Surrogate-model predictions for known or invented materials:

At the ML-r²SCAN+rVV10 level, amorphous Ge–Al–Si–Ti–O (21.1 at.% Ge, 8 at.% Al, 3.8 at.% Si, 1.7 at.% Ti and 65.3 at.% O) (remark: a learned potential made the glass) shows a mass density of 3.4 g/cm3.
At the ML-r2SCAN level, GaMoTa2 (1 1 1) in P4/mmm shows an electron work function of 4.6 eV.